# Values estimated by a neural network for real and hypothetical materials (not simulated directly)

With ML-r2SCAN with HSE06 band edges, we obtain for a Sn_In center in rhombohedral WIn6O12 in R-3 (remark: further charges may be stable) a transition level ε(+/0) measured from the VBM of 3.59 eV.